Within ML-r2SCAN, TaCr2 on In2AsP(001) is found to have a specific interfacial energy of 0.62 J/m².